Calculated results with some random noise added

HfO2 (space group Pca21, No. 29), pair made of Sr on the Hf site and C on the O site by approximate HSE -> charge-state transition level (2-/3-) under the CBM 1.83 eV
fcc Cu, vacancy-assisted diffusion of substitutional vanadium on Cu sites by approximate r²SCAN -> barrier to long-range migration in three dimensions 0.63 eV
anatase (TiO2), pair made of N on the O site and Mg on the Ti site by approximate HSE -> pair binding energy (positive means attraction) for neutral pair from neutral constituents 3.07 eV
4H-SiC (space group P63mc, No. 186), pair made of a C-site vacancy and Cl on the C site by approximate HSE (remark: Cl_C–v_C(+1) has rearranged away from the named sites) -> pair binding energy (positive means attraction) for Cl_{C}^+ + V_{C}^0 -> (Cl_{C}–V_{C})^+ 2.98 eV
cubic Sc2O3 (space group Ia-3, No. 206), pair made of an O-site vacancy and Mg on the Sc site by approximate HSE -> pair binding energy (positive means attraction) for Mg_{Sc}^- + V_{O}^2+ -> (Mg_{Sc}–V_{O})^+ 1.08 eV
hexagonal GaN, pair made of Zn on the Ga site and Li on the Ga site by approximate HSE -> pair binding energy (positive means attraction) for Li_{Ga}^0 + Zn_{Ga}^- -> (Li_{Ga}–Zn_{Ga})^- 0.16 eV
HfZrO4 (space group Pc), La on Zr's site next to Sc on Hf's site, an ordered alloy by approximate HSE (remark: the host may rearrange around La_Zr–Sc_Hf(+1)) -> charge-state transition level (+/0) referenced to the VBM 0.55 eV
Si2N2O (space group Cmc21, No. 36), pair made of P on the Si site and P on the Si site by approximate HSE -> pair binding energy (positive means attraction) for P_{Si}^- + P_{Si}^+ -> (P_{Si}–P_{Si})^0 1.84 eV
diamond cubic Si, pair made of an interstitial H atom and a substitutional C impurity by approximate HSE -> charge-state transition level (0/-) referenced to the VBM 0.81 eV
α-Al2O3, pair made of Mg on the Al site and F on the O site by approximate HSE -> charge-state transition level (+/0) referenced to the VBM 0.09 eV
beta-Si3N4, Mg on the Si site by approximate HSE -> charge-state transition level (-/2-) referenced to the VBM 1.19 eV
cubic Y2O3 (space group Ia-3, No. 206), pair made of interstitial O and Ge on the Y site by approximate HSE (remark: Ge_Y–O_i(-1) is lower with its parts further apart) -> charge-state transition level (-/3-) referenced to the VBM 3.82 eV
wurtzite AlN, pair made of interstitial N and Ga on the Al site by approximate HSE -> pair binding energy (positive means attraction) for Ga_{Al}^0 + N_{i}^0 -> (Ga_{Al}–N_{i})^0 -0.4 eV
ZnGaInO4 (space group P2/m, No. 10), pair made of an O-site vacancy and a Ga-site vacancy, long-range-ordered alloy by approximate HSE (remark: v_Ga can rearrange into a lower defect) -> pair binding energy (positive means attraction) for V_{Ga}^3- + V_{O}^2+ -> (V_{Ga}–V_{O})^- 3.27 eV
wurtzite ZnO (space group P63mc, No. 186), pair made of an O-site vacancy and Ga on the Zn site by approximate HSE -> pair binding energy (positive means attraction) for Ga_{Zn}^+ + V_{O}^0 -> (Ga_{Zn}–V_{O})^+ -0.45 eV
alpha-quartz SiO2 (space group P3221), Zr on Si's site next to interstitial O by approximate HSE -> charge-state transition level (0/-) under the CBM 4.16 eV